Rough figures, taken from calculations and perturbed at random

According to approximate HSE06, one Ba atom in place of a host Hf atom adjacent to C on the O sublattice in monoclinic HfO2 (remark: the host may rearrange around Ba_Hf–C_O(+4); Ba_Hf–C_O(+4) may not be converged; the host may rearrange around C_O(+6); C_O(+6) may not be converged) has a binding energy of the pair in charge state +4 of 4.33 eV.
According to approximate r2SCAN, B_int in Nb in Im-3m (bcc) has a migration barrier (in all three dimensions) of 0.35 eV.
According to approximate r2SCAN, diffusing H interstitials in fcc Ir has a long-range migration barrier (in all three dimensions) of 0.41 eV.
According to approximate HSE06, a Zn atom occupying a Si site paired with an extra, interstitial Ni atom in diamond cubic Si has a binding energy (positive if they attract) (between neutral defects) of 1.38 eV.
According to approximate HSE06, a nearest-neighbor pair of substitutional P on the N sublattice and a Mg atom occupying a Ga site in wurtzite GaN (remark: Mg_Ga–P_N(+5) may not be converged; Mg_Ga–P_N can rearrange into a lower defect) has a defect-pair binding energy for Mg_Ga(0) + P_N(+1) + 4 h⁺ → Mg_Ga–P_N(+5) of 3.87 eV.
According to approximate r2SCAN, migration of interstitial C in Y2O3 in Ia-3 (bixbyite, charge -2) has a migration barrier (along [0 1 0]) of 1.42 eV.
According to approximate HSE06, N on O's site next to Sc on Zr's site in monoclinic ZrO2 in P21/c has a thermodynamic +1/-2 level above the valence band of 2.29 eV.
At the approximate HSE06 level, substitutional Zr on the Al sublattice beside substitutional Ga on the Al sublattice in wurtzite AlN shows a binding energy with pair and constituents neutral of -0.16 eV.
According to approximate HSE06, zinc replacing a gallium atom in InGaZnO4 in P2/m (an ordered alloy) has a +1/0 ionization level above the VBM of -0.34 eV.
At the approximate HSE06 level, a single O vacancy paired with H at an interstitial site at nearest-neighbour distance in wurtzite BeO (remark: the atom fills the vacancy) shows an energy of the +1/-1 transition above the valence band top of 7 eV.
At the approximate HSE06 level, a single H interstitial as a nearest neighbour of an interstitial O atom in A-type La2O3 shows an association energy for H_i(+1) + O_i(0) → H_i–O_i(+1) of 0.06 eV.
According to approximate HSE06, Cl on O's site next to Cl on O's site in Cu2O in Pn-3m has a ε(+2/+1) measured down from the conduction band edge of 1.08 eV.
At the approximate HSE06 level, Co migration by the interstitial mechanism in BN in F-43m (zinc-blende, charge +1, unpaired electrons: 2) shows a migration barrier (in all three dimensions) of 1.24 eV.
According to approximate HSE06, one C atom in place of a host Al atom and C occupying one O site side by side in corundum (Al2O3) (remark: the host may rearrange around C_Al–C_O(+7); C_Al–C_O(+7) may not be converged; C_O(+6) may not be converged; a level of C_Al–C_O may be missing) has a stabilization energy of the pair in C_Al(+1) + C_O(+6) → C_Al–C_O(+7) of 0.9 eV.
At the approximate HSE06 level, a complex of a single Ti atom replacing Si and Cl substituting for C at nearest-neighbour separation in 4H-SiC in P63mc shows a binding energy (positive if they attract) (Cl_C(0) + Ti_Si(0) → Cl_C–Ti_Si(0)) of 1.07 eV.
At the approximate HSE06 level, a vacancy on the S sublattice with a single C atom replacing S as its nearest neighbour in molybdenite (MoS2) in P63/mmc shows a transition level above valence band (-1/-2) of 1.5 eV.
According to approximate HSE06, the C interstitial directly beside one Si atom in place of a host C atom in diamond has an energy released by the reaction Si_C(0) + C_i(+1) → Si_C–C_i(+1) of 1.28 eV.
According to approximate HSE06, interstitial Au atoms, q = -1 in Sc2O3 in Ia-3 (bixbyite) (remark: In r2SCAN a form with the displaced host atom further from the guest, or the host further rearranged, lies up to 0.8 eV below the lowest compact form) has a migration enthalpy (in all three dimensions) of 1.33 eV.
At the approximate HSE06 level, a complex of a single Y atom replacing Ge and one H atom in an interstitial position at nearest-neighbour separation in alpha-quartz GeO2 in P3121 (remark: the host may rearrange around Y_Ge–H_i(+2); Y_Ge can rearrange into a lower defect; the host may rearrange around Y_Ge(+2); a lower state of Y_Ge(+2) may be missing) shows a binding energy (positive if they attract) (Fermi level at the host's own trapped hole's level) of 0.4 eV.
According to approximate r2SCAN, Hf_i in the +2 charge state in YF3 (orthorhombic) (remark: At the highest saddle the closed shell isn't the lowest electronic state) has an energy barrier for diffusion (excluding formation) (along [0 1 0]) of 1.03 eV.
At the approximate HSE06 level, C occupying one O site as a nearest neighbour of a vacancy on the O sublattice in monoclinic Ga2O3 shows a CBM-referenced depth of ε(0/-2) of 0.05 eV.
According to approximate HSE06, the C_O-W_Hf complex in Hf0.5Zr0.5O2 in hafnia's polar orthorhombic form, with Hf and Zr in alternate (001) planes (remark: some electrons of C_O–W_Hf(-5) may be the host's own; some electrons of W_Hf(-3) may be the host's own) has an association energy for C_O(-2) + W_Hf(-3) → C_O–W_Hf(-5) of -0.54 eV.
At the approximate r2SCAN level, Mn_i(+3) in hafnon, HfSiO4 (unpaired electrons: 4) shows a hopping barrier for long-range diffusion (along [0 0 1]) of 0.55 eV.
At the approximate HSE06 level, F on O's site next to F on O's site in orthorhombic Si2N2O (remark: the host may rearrange around F_O(0)) shows a binding energy of the neutral pair of 2.08 eV.